* Cs3(TeO3)Cl (space group P3m1), Ba_Cs: an ML model of the study of a defect (r²SCAN, against HSE06's band edges) (remark: further charges may be stable) defect formation enthalpy at mid-gap EF under the growth conditions most favourable to the defect 0.43 eV
* In (space group Fm-3m), dilute Mo solute: ML-r2SCAN dissolution energy from the elemental solute 2.06 eV
* Fe3CoB3 (space group I4_1/amd): ML-r²SCAN, quasi-harmonic to first order r2SCAN-calculated average linear thermal expansivity at T = 300 K 8.2 ppm/°C
* Er2GeO4Se (space group Cmce), 300 K: ML-r2SCAN lattice thermal conductivity κ_pure of isotopically pure material 3.20 W/mK
* GaSi2O4(AsO4) (space group P3_2): ML-r2SCAN hole effective mass 13.3 m0
* Zr3V2Fe15Ni20 (space group P4/mmm): ML-r²SCAN, from the Fermi surface direction-averaged plasma frequency 3.10 eV
* P63mc InN(0001)A on Fm-3m SnTe(100): ML-r²SCAN+rVV10 with HSE06 band edges Ev(film) - Ev(substrate) -1.70 eV
* P63/mmc Cr2AlC(0001) on Fd-3m C(111), fit 3: ML-r²SCAN+rVV10 with HSE06 band edges (remark: this method failed a lab check) electron Schottky barrier 4.37 eV
* scandium phosphate (space group I4_1/acd), (101) slab: an ML model of the study of adsorption in HSE06 (starting from r²SCAN+rVV10's structures) energy of adsorption of CO from the Heyd–Scuseria–Ernzerhof (HSE06) functional -0.25 eV
* Nb3GeC (space group Cmcm), (130) slab: ML-r2SCAN H adsorption energy (r2SCAN) -1.11 eV
* Sm3Zr4S7 (space group C2/m), (10-2) slab: ML-r2SCAN E_vac − EF 2.86 eV
* melt-quenched amorphous Si0.83Y0.17O1.54N0.25: ML-HSE06 (remark: a learned potential made the glass) estimated band gap (tail states included) 4.94 eV